# Predictions of a model fitted to DFT for possibly hypothetical materials (not first-principles results)

formula	space group	case	method	remark	result
monolayer α-In2Se3 (tetrahedral In down) on VSe2	-	-	ML-r2SCAN+rVV10 with HSE06 band edges	this method failed a lab check	n-SBH 1.12 eV
FeSi15H14	P1	-	ML-r²SCAN	-	static dielectric constant κ 9.1
KLaSe2	R-3m	-	ML-HSE	without LO-TO splitting	ω_max(Γ) 173 cm-1
P4/mmm CoPt(001) on F-43m ZnS(100), fit 2	-	-	ML-r2SCAN+rVV10 with HSE06 band edges	this method failed a lab check	n-SBH 1.95 eV
ordered MgTe0.75Se0.25	P-43m, #215	-	ML-r2SCAN+rVV10	-	effective mass (holes) 1.09 m_0
Y3AsN4	I-43m, #217	-	ML-TASK	-	estimated band gap Eg 0.90 eV
crystalline Cr/amorphous HfSiO4	-	-	ML-r²SCAN	a learned potential made the glass; this method failed a lab check	Φm,eff 4.26 eV
Mg3P2	Ia-3	Ge on P's site	an ML model of the study of a defect (r2SCAN+rVV10, against HSE06's band edges)	further charges may be stable	E_f(defect) at EF = (EV + EC)/2 for the most favorable chemical potentials 1.24 eV
LiBeN (lithium beryllium nitride)	P4/nmm, #129	-	ML-r²SCAN	-	optical dielectric constant 4.06
Cs2Hg3Pt2S8 (cesium mercury platinum sulfide)	P3m1, #156	-	ML-r2SCAN+rVV10	-	conduction-band effective mass 0.54 m_0
Ta-Sc-Ir-Zn compound TaScIrZn	F-43m, #216	-	ML-HSE	-	estimated band gap Eg 0.00 eV
Nb-V-Ni-Ru compound Nb4V4Ni21Ru3	C2, #5	-	ML-r²SCAN	-	E_form -0.21 eV atom⁻¹